formula; functional; remark; ideal work of separation (W_sep) [J m⁻²]
F-43m CuBr(110) on Pbcn CaNb2O6(100); ML-r2SCAN+rVV10; this method failed a lab check; 0.71
P4/nmm PbBrF(001) on Fm-3m PbSe(110), fit 3; ML-r2SCAN+rVV10; this method failed a lab check; 0.29